Formula; Functional; Remark; Young's modulus [GPa]
a-Se-Zr (6 at.% Zr, balance Se); ML-r²SCAN+rVV10; a learned potential made the glass; 12.9